melt-quenched amorphous aluminum lanthanum yttrium oxide (La/(Al+La+Y) = 0.34, Y/(Al+La+Y) = 0.31) by ML-HSE06 (remark: a learned potential made the glass) -> estimated gap with tail states 5.1 eV
amorphous Si47Mg24Al23Ti6 oxide by ML-r2SCAN (remark: a learned potential made the glass) -> estimated gap with tail states 3.4 eV
melt-quenched amorphous Ti-Si-O-N (cation ratio Ti:Si = 55:45, N/(N+O) = 0.33) by ML-HSE06 (remark: a learned potential made the glass) -> estimated gap with tail states 2.9 eV
amorphous Si61Mg28Y11 oxynitride with 31% N by ML-HSE06 (remark: a learned potential made the glass) -> estimated gap with tail states 4.4 eV
amorphous La52Si40Ti8 oxide by ML-HSE06 (remark: a learned potential made the glass) -> estimated gap with tail states 5.2 eV
melt-quenched amorphous Si$_{0.67}$Y$_{0.22}$Al$_{0.11}$O$_{x}$ by ML-r2SCAN (remark: a learned potential made the glass) -> estimated gap with tail states 4.7 eV
melt-quenched amorphous Ge–As–Sb–Te–Se (32 at.% Ge, 20 at.% As, 8 at.% Sb, 15 at.% Te and 25 at.% Se) by ML-r²SCAN+D3 (remark: a learned potential made the glass) -> estimated gap without tail states 1.2 eV
melt-quenched amorphous Sr-Si-O-N (cation ratio Sr:Si = 52:48, N/(N+O) = 0.2) by ML-HSE06 (remark: a learned potential made the glass) -> estimated gap with tail states 4.0 eV
amorphous As24Ge19Ga17S40 by ML-HSE06 (remark: a learned potential made the glass) -> estimated gap without tail states 2.1 eV
amorphous Si58Ti28Ta14 oxynitride with 28% N by ML-r2SCAN (remark: a learned potential made the glass) -> estimated gap with tail states 2.1 eV
melt-quenched amorphous Si–Sb–Te (6 at.% Si, 14 at.% Sb and 80 at.% Te) by ML-r²SCAN+D3 (remark: a learned potential made the glass) -> estimated gap without tail states 0.9 eV
melt-quenched amorphous Ta-Si-Ti-O-N (cation ratio Ta:Si:Ti = 47:37:16, N/(N+O) = 0.29) by ML-r2SCAN (remark: a learned potential made the glass) -> estimated gap with tail states 2.3 eV
amorphous Sb27Te68Se5 by ML-r²SCAN+D3 (remark: a learned potential made the glass) -> estimated gap without tail states 0.9 eV
melt-quenched amorphous aluminum scandium lanthanum oxide (Sc/(Al+Sc+La) = 0.28, La/(Al+Sc+La) = 0.25) by ML-r2SCAN (remark: a learned potential made the glass) -> estimated gap with tail states 4.1 eV
amorphous Si83Y17 oxynitride with 40% N by ML-HSE06 (remark: a learned potential made the glass) -> estimated gap with tail states 4.5 eV
melt-quenched amorphous SiMgAlO$_{x}$ (Si:Mg:Al = 90:6:4) by ML-HSE06 (remark: a learned potential made the glass) -> estimated gap with tail states 6.0 eV
melt-quenched amorphous Si–Se–S (9 at.% Si, 77 at.% Se and 14 at.% S) by ML-r²SCAN+D3 (remark: a learned potential made the glass) -> estimated gap without tail states 1.8 eV
melt-quenched amorphous Ga–Ge–S (14 at.% Ga, 25 at.% Ge and 61 at.% S) by ML-HSE06 (remark: a learned potential made the glass) -> estimated gap without tail states 2.8 eV
amorphous Si53Al41Y6 oxide by ML-HSE06 (remark: a learned potential made the glass) -> estimated gap with tail states 5.7 eV
amorphous Sb56Sn44 oxide by ML-HSE06 (remark: a learned potential made the glass) -> estimated gap with tail states 3.4 eV
melt-quenched amorphous Ge–Si–As–Se (29 at.% Ge, 10 at.% Si, 14 at.% As and 47 at.% Se) by ML-r²SCAN+D3 (remark: a learned potential made the glass) -> estimated gap without tail states 1.5 eV
melt-quenched amorphous Ti-Y-Si-O-N (cation ratio Ti:Y:Si = 50:25:25, N/(N+O) = 0.2) by ML-r2SCAN (remark: a learned potential made the glass) -> estimated gap with tail states 2.4 eV
amorphous Al70Si25Sr5 oxynitride with 27% N by ML-HSE06 (remark: a learned potential made the glass) -> estimated gap with tail states 4.2 eV
amorphous Si83Sr17 oxide by ML-r2SCAN (remark: a learned potential made the glass) -> estimated gap with tail states 4.4 eV
melt-quenched amorphous aluminum gallium oxide (Ga/(Al+Ga) = 0.32) by ML-r2SCAN (remark: a learned potential made the glass) -> estimated gap with tail states 3.7 eV
amorphous Sr78As22 oxide by ML-HSE06 (remark: a learned potential made the glass) -> estimated gap with tail states 4.1 eV
amorphous Sb29Ga8Si5Se58 by ML-r²SCAN+D3 (remark: a learned potential made the glass) -> estimated gap without tail states 1.6 eV
melt-quenched amorphous Ge–Si–Sb–Te–Se (10 at.% Ge, 5 at.% Si, 15 at.% Sb, 13 at.% Te and 57 at.% Se) by ML-r²SCAN+D3 (remark: a learned potential made the glass) -> estimated gap without tail states 1.5 eV
amorphous Ge16Ga6S28Te50 by ML-r²SCAN+D3 (remark: a learned potential made the glass) -> estimated gap without tail states 1.1 eV
amorphous As50Se31Te19 by ML-HSE06 (remark: a learned potential made the glass) -> estimated gap without tail states 1.8 eV
amorphous Si90Mg10 oxide by ML-r2SCAN (remark: a learned potential made the glass) -> estimated gap with tail states 4.8 eV
amorphous Ta59Si29Y12 oxynitride with 40% N by ML-HSE06 (remark: a learned potential made the glass) -> estimated gap with tail states 3.3 eV